Estimated by a model fitted to DFT

β-Ga2O3 [C2/m], nearest-neighbour pair of Ba occupying one Ga site and a single Y atom replacing Ga by ML-predicted HSE06 → fixed-charge binding energy for Ba_Ga(+1) + Y_Ga(0) → Ba_Ga–Y_Ga(+1) 0.28 eV
monoclinic ZrO2 [P21/c], P substituting for O adjacent to a single Nb atom replacing Zr by surrogate HSE06 → stabilization energy of the pair in Nb_Zr(0) + P_O(-1) → Nb_Zr–P_O(-1) 0.43 eV
zinc-blende SiGe [F-43m], C on Si's site next to Li on Si's site, an ordered alloy by surrogate HSE06 → binding energy associated with C_Si(0) + Li_Si(-1) → C_Si–Li_Si(-1) 0.36 eV
cuprite Cu2O, Mn on interstitial sites, q = +2 by ML-r2SCAN → rate-limiting migration barrier 0.5 eV
β-Si3N4, Sc-on-Si substitution immediately neighbouring P on the Si sublattice by ML-predicted HSE06 → binding energy (positive if they attract) (P_Si(+1) + Sc_Si(0) → P_Si–Sc_Si(+1)) 0.49 eV
ZnO [P63mc], diffusing As interstitials in the +5 charge state, wurtzite by estimated r2SCAN → migration barrier 2.1 eV
rhombohedral LaAlO3, nearest-neighbour configuration of Ta occupying one La site and a single Cu atom replacing La by ML-HSE06 (remark: shallow levels aren't counted) → -2/-3 charge-state transition energy above the VBM 5.26 eV
α-stannous oxide, I substituting for O next to interstitial vanadium by estimated HSE06 (remark: shallow levels aren't counted) → charge-state transition level (+2/+3) referenced to the VBM 0.19 eV
HfZrO4 [Pc], vacancy left by a missing Zr atom immediately neighbouring substitutional Sc on the Zr site, an ordered alloy by surrogate HSE06 → binding energy of the -5 complex -0.48 eV
4H-SiC, As on the C site paired with a C vacancy in charge state +1 by ML-estimated r2SCAN → energy barrier for diffusion (excluding formation) 4.84 eV
TiO2, interstitial H atom in the -1 charge state, rutile by ML-predicted r2SCAN → rate-limiting migration barrier 0.87 eV
rutile SnO2, Lu-on-Sn substitution as a nearest neighbour of the P-on-Sn substitution by ML-predicted HSE06 (remark: shallow levels aren't counted) → +2/+1 level, VBM-referenced 0.11 eV
NiSi2, vacancy-mediated N_Ni (V_Ni partner), fluorite-type by ML-estimated r2SCAN → hopping barrier for long-range diffusion 2.87 eV
wurtzite GaN, single Nb atom replacing Ga and Al substituting for Ga on neighbouring sites by ML-HSE06 → binding energy of the complex formed via Al_Ga(0) + Nb_Ga(0) → Al_Ga–Nb_Ga(0) 0.02 eV
bulk hexagonal BN, +3 state of the La interstitial by ML-r2SCAN → hopping barrier for long-range diffusion 0.92 eV
crystalline InGaZnO4, with Ga and Zn ordered in rows, single As atom replacing In directly beside a vacancy left by a missing Ga atom by ML-predicted HSE06 → binding energy (positive if they attract) (Fermi level at the valence band's top) 0.39 eV